Estimates for ideal, clean interfaces

{"compound": "R32 Ni3Se2(11-20) on Pm-3m HoHg(110)", "method": "surrogate r2SCAN+rVV10", "work of separation [J m-2]": 2.8}
{"compound": "RuAl(110) deposited on Pb-ended PbTiO3(100) (tetragonal perovskite type)", "method": "surrogate r2SCAN+rVV10", "remark": "this method failed a lab check: a work of adhesion's change between two substrates", "work of separation [J m-2]": 1.23}
{"compound": "tetragonal Ti5Se4(110)/cubic AlAs(110) stack", "method": "surrogate r2SCAN+rVV10", "remark": "this method failed a lab check: work of separation", "work of separation [J m-2]": 0.56}
{"compound": "trigonal Sc2C(0001)/cubic Cr(110) stack", "method": "surrogate r2SCAN+rVV10", "work of separation [J m-2]": 2.84}